A machine-learned model estimated all of the following values to approximate the stated functional; they are not calculations or measurements. Some random noise has been added.

The ML-predicted HSE06 functional places the pairwise binding energy for an interstitial Ni atom and F occupying one O site side by side in rutile GeO2 (remark: all defects neutral) at about 0.4 eV.
Note on SiGe containing the F-on-Si substitution and substitutional vanadium on the Si site as nearest neighbours (remark: all defects neutral): pair binding energy with ML-predicted HSE06 is 0.51 eV.
Question: For the Na interstitial bound to the N4V cluster in germanium, what is the neutral-interstitial binding energy in ML-predicted HSE06? Answer: 3.2 eV.
In this work, the pair dissociation energy (energy needed to split the neutral pair into isolated neutral defects) for the 1NN complex of a single N atom replacing S with N occupying one S site in monolayer MoS2 at the ML-predicted HSE06 level is 1.12 eV.
The ML-predicted r2SCAN prediction for the relaxed work of separation (cost per unit area of detaching the film, with the impurity on the more favourable face) of Ta-ended tungsten carbide-type TaN(0001) covered first with 7.2 atoms of Cl per square nanometre and then with Nb(110) (remark: not checked against measurements) is about 0.2 J/m2.
According to ML-predicted r2SCAN, the relaxed work of separation for the Mo(110)/Ta3N5(110) (pseudobrookite structure) junction incorporating Ti at 0.50 monolayer coverage (remark: not checked against measurements) equals about 2.46 J/m².
Checked the ML-predicted r2SCAN+rVV10 relaxed interfacial work of separation for an interface holding 1.7 atoms/nm² of O between Mg(0001) and TiB(101) (FeB structure) (remark: this method has passed no lab check, and failed one on pairs that react) and got 2.23 J/m².
For an extra N atom between lattice sites located at the Ge(110)/Re (hcp) boundary (remark: an idealized interface), ML-predicted r2SCAN gives the segregation energy (energy change on moving the dopant from inside the semiconductor to its most stable interface site) as -2.4 eV.
The predicted segregation energy (energy change on moving the dopant from inside the semiconductor to its most stable interface site) for the Er3Si5/Ge(001) interface with a single Ni interstitial (remark: an idealized interface), using ML-predicted r2SCAN, is about -2.15 eV.
Estimated binding energy (cost of moving the two defects far apart, all species neutral) for vanadium at a site normally held by Te paired with a single Te vacancy at nearest-neighbour distance in monolayer MoTe2 (ML-predicted HSE06): 0.4 eV.
Going by ML-predicted HSE06, the binding energy (neutral pair relative to its separate neutral parts, positive if bound) for H occupying one O site and P at a site normally held by O on neighbouring sites in BeO (P63mc) should be 0.8 eV.
What does ML-predicted r2SCAN give for the dopant segregation energy (positive if the dopant prefers the semiconductor interior to every interface site) of the Li_i defect at the interface of Ge(001) with an overlayer of Ru (remark: an idealized interface)? -0.8 eV.
Using ML-predicted HSE06, we find that the pair stabilization energy (energy saved by combining two neutral defects into a neutral complex) for a defect pair in SiC (F-43m) with one vanadium atom in place of a host Si atom next to interstitial Cu is 0.58 eV.
ML-predicted HSE06 predicts the binding energy (drop in energy from two distant neutral defects to one neutral pair) for one Pd atom in an interstitial position and Cl at a site normally held by Si in adjacent positions in the silicon lattice to be 2.08 eV.
The table lists the ML-predicted r2SCAN bulk-to-interface transfer energy (dopant energy at the best interface site minus that in the semiconductor) for Sb occupying one Si site at the plane of contact between amorphous ZrO1.71N0.19 and SiGe3(001) (remark: an idealized interface; a learned potential made the glass) as -0.47 eV.
Estimated relaxed separation work (lower of the values for leaving the impurity on the film or on the substrate) for the Ca(001)/aluminium diboride-type ScB2(10-11) stack with Ti at 0.88 monolayer coverage between the layers (remark: not checked against measurements) (ML-predicted r2SCAN): about 1.5 J/m².
